## rhombohedral Rh<sub>3</sub>S<sub>3</sub>Br (R-3, #148)
ML-HSE06 results
predicted bandgap: 0.42 eV

## IrAsO (P213)
ML-GW (G0W0@r²SCAN) results
predicted bandgap: 2.11 eV

## BaSmAuSe3 (Cmcm)
ML-HSE06 results
remark: 4f levels left out
predicted bandgap: 1.99 eV

## rhombohedral CaH<sub>2</sub>I (R-3m, #166)
ML-HSE06 results
predicted bandgap: 4.16 eV

## tetragonal Ni<sub>5</sub>SiTe<sub>2</sub> (I4/mmm, #139)
ML-HSE06 results
predicted bandgap: 0.00 eV

## LaMn2NbV2CoO12 (P-1)
ML-G0W0 with spin-orbit coupling results
predicted bandgap: 2.25 eV

## hexagonal Ba<sub>3</sub>B<sub>2</sub>O<sub>5</sub>Cl<sub>2</sub> (P6<sub>3</sub>/m, #176)
ML-HSE06 results
predicted bandgap: 6.25 eV

## Ba2SmMgN3 (P21/m)
ML-HSE06 results
remark: 4f levels left out
predicted bandgap: 1.43 eV